formula	symmetry	system	functional	remark	result
TlSe2	#14	-	ML-r2SCAN	without LO-TO splitting	highest Γ-point phonon frequency 250 1/cm
Al	#225	isolated Ge solute atom	ML-r2SCAN	-	enthalpy of solution from the pure element 0.68 eV
MgCd2Se2S	#31	-	ML-r2SCAN	without LO-TO splitting	highest Γ-point phonon frequency 332 1/cm
Pd5Pt5Al2	#12	-	ML-r2SCAN	-	enthalpy of formation -0.48 eV atom⁻¹